Machine-learning estimates, not calculations

Task: estimate the ML-HSE06 result for a complex of aluminum on the zirconium site and a S_O substitution in baddeleyite (ZrO2).
Answer: pair binding energy for a Fermi level at the host's own trapped hole's level 3.16 eV

Task: estimate the surrogate HSE06 result for an extra, interstitial Cu atom beside the N vacancy in wurtzite GaN (P63mc).
Answer: binding energy of the complex formed via v_N(+1) + Cu_i(+2) → v_N–Cu_i(+3) 0.02 eV

Task: estimate the ML-HSE06 result for Si on the Al sublattice paired with Ba occupying one Al site at nearest-neighbour distance in α-Al2O3 (R-3c).
Answer: binding energy at E_F = mid-gap 0.77 eV

Task: estimate the ML-HSE06 result for Sc occupying one Al site immediately neighbouring Zr on the Al sublattice in wurtzite AlN.
Answer: energy gain upon Sc_Al(0) + Zr_Al(0) → Sc_Al–Zr_Al(0) 0.35 eV

Q: What does ML-HSE06 give for P at a C site paired with a Cu_i interstitial in C (Fd-3m)?
A: The energy released by the reaction P_C(0) + Cu_i(-1) → P_C–Cu_i(-1) is 1.67 eV.

Q: What does ML-HSE06 give for the nearest-neighbour configuration of La substituting for Be and Ge substituting for Be in wurtzite BeO?
A: The energy gain upon Ge_Be(0) + La_Be(+1) → Ge_Be–La_Be(+1) is 0.28 eV.

Task: estimate the ML-HSE06 result for a complex of La in place of one Sn atom and a Nb atom occupying a Sn site in alpha-SnO.
Answer: charge-conserving binding energy for La_Sn(-1) + Nb_Sn(+1) → La_Sn–Nb_Sn(0) 0.39 eV

Task: estimate the ML-predicted HSE06 result for an interstitial O atom paired with the In_Hf substitutional defect at nearest-neighbour distance in polar orthorhombic HfO2.
Answer: binding energy of the pair in charge state +2 0.62 eV